Neural-network predictions (not first-principles results):

When the interface of K0.5Ag0.5NbO3 with La0.5Bi0.5ScO3 on a (001) SrTiO3 substrate is calculated with an ML model of a dielectric-dependent hybrid+SOC (remark: this method failed a lab check), the valence band offset Ev(K0.5Ag0.5NbO3) − Ev(La0.5Bi0.5ScO3) is -0.50 eV.
We ran ML-HSE06 on amorphous Ta57Al25La15Si3 oxide (remark: a learned potential made the glass) and found that its estimated energy gap including band tails is 4.94 eV.
When FeCoB(100) [#51] is calculated with ML-r2SCAN, the work function φ is 4.61 eV.
We ran ML-r2SCAN+rVV10 on C23H28Cl2O5 [#5] and found that its electron effective mass m* is 11.1 mₑ.